Estimated by a model fitted to DFT

{"compound": "film of Bi(0001) on Ge(100)", "method": "estimated r2SCAN+rVV10", "remark": "this method failed a lab check: work of separation", "work of separation [J/m^2]": 0.74}
{"compound": "film of Ni2B(110) on Bi2Se3(0001)", "method": "estimated r2SCAN+rVV10", "remark": "this method failed a lab check: work of separation", "work of separation [J/m^2]": 1.68}
{"compound": "Fm-3m TaC(100) on P6/mmm YCu5(10-10)", "method": "estimated r2SCAN+rVV10", "work of separation [J/m^2]": 2.63}
{"compound": "Bi(0001) deposited on Ti-terminated Ti2SnC(0001)", "method": "estimated r2SCAN+rVV10", "remark": "this method has passed no lab check, and failed one on pairs that react", "work of separation [J/m^2]": 1.83}
{"compound": "P6/mmm YCu5(11-21) on Im-3m Fe(110)", "method": "estimated r2SCAN+rVV10", "work of separation [J/m^2]": 3.52}
{"compound": "Fm-3m Pt(110) on P63/mmc LiNbO2(0001)", "method": "estimated r2SCAN+rVV10", "remark": "this method failed a lab check: work of separation", "work of separation [J/m^2]": 1.47}
{"compound": "film of YbHg(100) on SiO2(001) (P41212)", "method": "estimated r2SCAN+rVV10", "remark": "this method failed a lab check: work of separation", "work of separation [J/m^2]": 2.91}
{"compound": "film of IrO2(101) on CrO2(100)", "method": "estimated r2SCAN+rVV10", "work of separation [J/m^2]": 1.73}
{"compound": "C2/m TiO(001) on P63/mmc Dy(0001)", "method": "estimated r2SCAN+rVV10", "work of separation [J/m^2]": 2.92}
{"compound": "film of NbIr3(100) on CuInS2(101)", "method": "estimated r2SCAN+rVV10", "remark": "this method failed a lab check: work of separation", "work of separation [J/m^2]": 2.55}
{"compound": "Cmc21 Ag2GeS3(100) on F-43m CdTe(110)", "method": "estimated r2SCAN+rVV10", "work of separation [J/m^2]": 0.26}
{"compound": "Y(0001) on MoSi-ended Mo3Si(001) (A15 structure)", "method": "estimated r2SCAN+rVV10", "remark": "this method has passed no lab check, and failed one on pairs that react", "work of separation [J/m^2]": 3.19}
{"compound": "film of Ta3B2(100) on TiH2(112)", "method": "estimated r2SCAN+rVV10", "work of separation [J/m^2]": 3.28}
{"compound": "film of NaCl(110) on SrHfO3(010)", "method": "estimated r2SCAN+rVV10", "work of separation [J/m^2]": 1}
{"compound": "film of PbClF(001) on tetragonal ZrO2(001)", "method": "estimated r2SCAN+rVV10", "work of separation [J/m^2]": 0.31}
{"compound": "film of Rh(110) on GaAs(111)B", "method": "estimated r2SCAN+rVV10", "remark": "this method failed a lab check: work of separation", "work of separation [J/m^2]": 3.42}
{"compound": "film of cubic CuI(110) on PbTe(100)", "method": "estimated r2SCAN+rVV10", "work of separation [J/m^2]": 0.23}
{"compound": "Pm-3m Cu3Au(111) on P63/mmc MoS2(0001)", "method": "estimated r2SCAN+rVV10", "remark": "this method failed a lab check: work of separation", "work of separation [J/m^2]": 0.93}
{"compound": "I4/mmm TiH2(101) on Pm-3m SrZrO3(100)", "method": "estimated r2SCAN+rVV10", "remark": "this method failed a lab check: work of separation", "work of separation [J/m^2]": 1.16}
{"compound": "film of CrO2(101) on CdAs2(110)", "method": "estimated r2SCAN+rVV10", "remark": "this method failed a lab check: work of separation", "work of separation [J/m^2]": 1.1}
{"compound": "film of TbN(100) on BeAl2O4(101)", "method": "estimated r2SCAN+rVV10", "work of separation [J/m^2]": 1.87}
{"compound": "film of VTc(110) on BaCu2Se2(100)", "method": "estimated r2SCAN+rVV10", "remark": "this method failed a lab check: work of separation", "work of separation [J/m^2]": 2.74}
{"compound": "film of Hf5Ge3(0001) on YbHg(111)", "method": "estimated r2SCAN+rVV10", "work of separation [J/m^2]": 2.28}
{"compound": "Fd-3m SrPd2(111) on R-3m RbLuSe2(10-14)", "method": "estimated r2SCAN+rVV10", "remark": "this method failed a lab check: work of separation", "work of separation [J/m^2]": 0.93}